compound; theory; remark; CBO (second layer relative to the first layer) [eV]
InP0.8125As0.1875/Mg0.5625Hg0.4375Se heterostructure (substrate: InP(001)); ML-HSE06 + SOC; this method failed a lab check; -0.2